(210)-oriented orthorhombic Y2Sc7Cu18Pd6 surface (space group Pnma, #62) by an ML model of the study of adsorption in HSE06 (starting from r2SCAN's structures) => adsorption energy of OH by HSE06 -1.93 eV
(131)-oriented monoclinic Tm4Nb2C5 surface (space group C2/m, #12) by ML-RPBE => adsorption energy of C by RPBE 1.26 eV
ZrRu2Si2 (space group Amm2), (111) surface by an ML model of the study of adsorption in HSE06+D4 (starting from r2SCAN's structures) => adsorption energy of H by HSE06+D4 -1.00 eV
(010)-oriented orthorhombic Ti6AuZn5 surface (space group Cmmm, #65) by ML-r2SCAN meta-GGA => adsorption energy of H by r2SCAN -0.95 eV
Ta5Ga2Se (space group Fmmm), (001) surface by an ML model of the study of adsorption in HSE06+D4 (starting from r2SCAN's structures) => adsorption energy of H by HSE06+D4 -1.22 eV
(01-18)-oriented rhombohedral YMg2Ag2Sn2 surface (space group R-3m, #166) by ML-RPBE => adsorption energy of N by RPBE -0.26 eV
(105)-oriented tetragonal rhodium monoboride surface (space group I41/amd, #141) by ML-r2SCAN meta-GGA => adsorption energy of Cl by r2SCAN -1.31 eV
(110)-oriented cubic PbSn3Te4 surface (space group Pm-3m, #221) by an ML model of the study of adsorption in HSE06 (starting from r2SCAN+rVV10's structures) => adsorption energy of O by HSE06 1.81 eV
(001)-oriented scheelite-type praseodymium vanadate surface by ML-RPBE => adsorption energy of N by RPBE 2.59 eV
Ti3NbN4 (space group Pm-3m), (100) surface by ML-RPBE => adsorption energy of O by RPBE -0.85 eV
(201)-oriented monoclinic Sc2RuS4 surface (space group P21/m, #11) by ML-RPBE => adsorption energy of CH3 by RPBE 0.81 eV
CaTlF5 (space group C2/c), (11-2) surface by an ML model of the study of adsorption in HSE06 (starting from r2SCAN's structures) => adsorption energy of CO by HSE06 -0.33 eV
Nb8Au (space group I4/mmm), (001) surface by an ML model of the study of adsorption in HSE06+D4 (starting from r2SCAN's structures) => adsorption energy of OH by HSE06+D4 -1.74 eV
In5Ge3 (space group I4/m), (100) surface by an ML model of the study of adsorption in HSE06 (starting from r2SCAN's structures) => adsorption energy of H by HSE06 0.28 eV
(311)-oriented cubic Ni2InO4 surface (space group Fd-3m, #227) by ML-r2SCAN meta-GGA => adsorption energy of H by r2SCAN -1.65 eV
(100)-oriented monoclinic Pd7Te2 surface (space group P21/c, #14) by ML-RPBE => adsorption energy of OOH by RPBE 4.23 eV
(100)-oriented tetragonal MgInAlS4 surface (space group I-4, #82) by an ML model of the study of adsorption in HSE06 (starting from r2SCAN+rVV10's structures) => adsorption energy of H by HSE06 0.61 eV
(100)-oriented monoclinic Be3Zn6CdTe2Se8 surface (space group P21, #4) by ML-RPBE => adsorption energy of OH by RPBE 0.89 eV
SmMgLa (space group P-62m), (11-21) surface by ML-RPBE => adsorption energy of H by RPBE -0.85 eV
(11-20)-oriented rhombohedral U2Rh3Al surface (space group R-3m, #166) by ML-r2SCAN meta-GGA => adsorption energy of H by r2SCAN -0.67 eV
ZrFe4Pd (space group F-43m), (110) surface by ML-r2SCAN meta-GGA => adsorption energy of NH3 by r2SCAN -1.11 eV
(112)-oriented tetragonal CeAgAs2 surface (space group P4/nmm, #129) by ML-r2SCAN meta-GGA => adsorption energy of H by r2SCAN -0.35 eV
(11-21)-oriented hexagonal CeRuIn surface (space group P-62m, #189) by ML-r2SCAN meta-GGA => adsorption energy of H by r2SCAN -0.75 eV
(0001)-oriented rhombohedral SmMo6N8 surface (space group R-3, #148) by an ML model of the study of adsorption in HSE06 (starting from r2SCAN's structures) => adsorption energy of H by HSE06 -0.83 eV